Estimates, from a fitted model

# ML-estimated bandgap [eV]; ML-estimated Debye temperature θ_D [K]; ML-estimated melting point [kelvin]
SnAg2BeS4: 2.29 258 1200
Cu6Br3O2: 2.00 168 900
AlRbP2O7: 7.60 496 1300
KBaSbH2S4: 2.81 196 840
EuI3: 1.71 116 840
Ge2Bi2S5: 1.13 217 940
SbN: 1.38 305 1000
GaSiS3: 3.04 273 1000
Ba2SbN3: 1.68 269 1400
Li2C3H3N3O4: 5.10 391 560
CsPbI2.5Br0.5: 1.94 107 780
Al2O2.97Te0.03: 7.51 923 2100
Os0.995Ga0.005S2: 2.05 447 2000
Li2Hf0.94Ti0.06N2: 2.46 562 1800
Cu2CoGeSe4: 1.31 255 1000
CuIn0.9Ti0.1Se2: 1.14 217 1100
K3Ca3V2F19: 4.13 315 780
LiSi0.3Ge0.7B6: 2.26 977 2000
AuCu3TiS4: 1.51 272 1200
Cd0.12Hg0.88Se: 0.57 149 1000
Cs3Eu2Er4P3O17: 3.20 329 1700
AgZnErTe3: 1.13 175 1200
AuHO2: 2.11 239 700
TaCsSbS6 (space group P2_1/c): 1.90 171 1000